None of the values below was calculated or measured; each is a machine-learned estimate of what the named method would yield. Some random noise has been added.

Result for a layer of NiAl(110) on a substrate of Ta-ended Ta2B(001) (CuAl2 structure) with Cl impurities at 3.7e14 cm⁻² sandwiched between them (remark: this method has passed no lab check, and failed one on pairs that react), ML-predicted r2SCAN+rVV10 level, work of separation after relaxation: 0.7 J/m2.
System: TiN(001) on Ta-ended Ta2AlC(0001) (211 MAX structure) with C at 0.41 monolayer coverage where the two meet (remark: not checked against measurements); functional: ML-predicted r2SCAN; impurity-modified work of separation: about 1.36 J/m².
For H substituting for O directly beside interstitial Cu in hexagonal La2O3, the ML-predicted HSE06 pair stabilization energy (energy saved by combining two neutral defects into a neutral complex) is 3.04 eV.
We report the ML-predicted r2SCAN dopant segregation energy for the Mo interstitial at the interface that Ge(001) forms with Eu (bcc) (remark: an idealized interface) as -3.7 eV.
Estimated pair binding energy (neutral charge states, negative if unbound) for hexagonal La2O3 containing Sb at a site normally held by O and an extra Na atom between lattice sites as nearest neighbours (ML-predicted HSE06): 3.2 eV.
The short answer is that the ML-predicted r2SCAN relaxed work of adhesion for the Au(111)/TaSi2(10-11) (C40 structure) stack with Zr at 0.60 monolayer coverage between the layers (remark: not checked against measurements) is about 2.90 J/m².
For the association energy (energy released on pairing, with all species neutral) of Pd occupying one In site and Be at a site normally held by In on neighbouring sites in InP (F-43m), ML-predicted HSE06 yields -0.14 eV.
